compound & symmetry & system & method & remark & ionization potential [eV] \\
\hline
CaBi$_{6}$O$_{4}$(PO$_{4}$)$_{4}$(1$\bar{1}$0) slab & P$\bar{1}$ & from the bulk band edges & ML-HSE06 hybrid DFT & - & 7.31 \\
Ca$_{3}$GeSe$_{4}$(013) slab & Pmm2 & from the bulk band edges & ML-HSE06 hybrid DFT & - & 4.66 \\
Y$_{2}$Sc$_{2}$Ga$_{2}$Si$_{4}$O$_{17}$(010) slab & P2$_{1}$/c & from the bulk band edges & ML-HSE06 hybrid DFT & - & 8.56 \\
BaBiO(BO$_{3}$) & Pnma & (001) face, from the bulk band edges & ML-HSE06 hybrid DFT & - & 5.72 \\
Nb$_{2}$V$_{3}$CuO$_{11}$(2$\bar{1}$$\bar{1}$1) slab & P3 & from the bulk band edges & ML-HSE06 hybrid DFT & - & 6.36 \\
Nd2HfO5 & Cmcm & (001) surface, from the bulk band edges & ML-r2SCAN meta-GGA & 4f levels left out & 4.40 \\
Ca8YMn3PO11 & P1 & (101) surface, from the bulk band edges & ML-HSE06 hybrid DFT & - & 3.23 \\
KPt$_{2}$Se$_{3}$(10$\bar{1}$0) slab & P$\bar{3}$m1 & from the bulk band edges & ML-HSE06 hybrid DFT & - & 5.02 \\
K3NaSn4O6 & R3 & (02-21) surface, from the bulk band edges & ML-HSE06 hybrid DFT & - & 3.41 \\
Bi2SeO6 & Cmce & (100) surface, from the bulk band edges & ML-r2SCAN meta-GGA & - & 7.16 \\
Mg9HfV3O14 & Pm & (001) surface, from the bulk band edges & ML-HSE06 hybrid DFT & - & 2.92 \\
Na$_{2}$CuCr$_{2}$O$_{8}$(010) slab & P$\bar{1}$ & from the bulk band edges & ML-r2SCAN meta-GGA & - & 6.79 \\
LaAgSeS & P4/nmm & (111) surface, from the bulk band edges & ML-r2SCAN meta-GGA & - & 5.02 \\
TlNO$_{3}$(100) slab & Pnma & from the bulk band edges & ML-HSE06 hybrid DFT & - & 7.39 \\
Gd$_{4}$In$_{9}$Sb$_{3}$O$_{27}$(10$\bar{1}$) slab & C2/m & from the bulk band edges & ML-r2SCAN meta-GGA & - & 6.54 \\
NbVO5 & Pnma & (101) surface, from the bulk band edges & ML-r2SCAN meta-GGA & - & 9.15 \\
Cs3GaO3 & C2/m & (40-3) surface, from the bulk band edges & ML-r2SCAN meta-GGA & - & 2.92 \\
C$_{8}$H$_{4}$N$_{4}$O$_{2}$Te(001) slab & C222$_{1}$ & from the bulk band edges & ML-HSE06 hybrid DFT & - & 6.44 \\
RbCdMg$_{2}$(BO$_{3}$)$_{2}$F(0001) slab & P$\bar{3}$1c & from the bulk band edges & ML-HSE06 hybrid DFT & - & 5.51 \\
double perovskite Ba$_{2}$MgTeO$_{6}$(110) slab & - & from the bulk band edges & ML-HSE06 hybrid DFT & - & 7.32 \\
TeO$_{3}$(100) slab & P2$_{1}$2$_{1}$2$_{1}$ & from the bulk band edges & ML-r2SCAN meta-GGA & - & 9.46 \\
C4H12O3P2 & C2/c & (110) surface, from the bulk band edges & ML-r2SCAN meta-GGA & - & 6.69 \\
Be$_{3}$V$_{2}$O$_{8}$(40$\bar{1}$) slab & C2 & from the bulk band edges & ML-HSE06 hybrid DFT & - & 9.39 \\
InNb$_{3}$O$_{9}$(100) slab & C2/c & from the bulk band edges & ML-HSE06 hybrid DFT & - & 9.05 \\
LiZnGaAs$_{2}$(112) slab & P$\bar{4}$m2 & from the bulk band edges & ML-r2SCAN meta-GGA & - & 4.52 \\
In$_{2}$SiMo$_{9}$O$_{17}$(001) slab & I4/m & from the bulk band edges & ML-HSE06 hybrid DFT & - & 5.35 \\
Sr$_{2}$RuO$_{2}$Se$_{2}$(001) slab & C2/m & from the bulk band edges & ML-HSE06 hybrid DFT & - & 4.36 \\
K$_{2}$BeGeS$_{4}$(210) slab & C2 & from the bulk band edges & ML-HSE06 hybrid DFT & - & 5.94 \\
Al$_3$BiAs$_4$ & C2/m, No. 12 & (201) face, from the bulk band edges & ML-HSE06 hybrid DFT & - & 5.22 \\
Tl$_{3}$BiO$_{3}$(201) slab & P2$_{1}$3 & from the bulk band edges & ML-HSE06 hybrid DFT & - & 5.02 \\
RbBiGeS$_{4}$(131) slab & P2$_{1}$/c & from the bulk band edges & ML-r2SCAN+rVV10 & - & 5.98 \\
Zn$_{2}$VN$_{3}$(010) slab & Imm2 & from the bulk band edges & ML-r2SCAN meta-GGA & - & 5.46 \\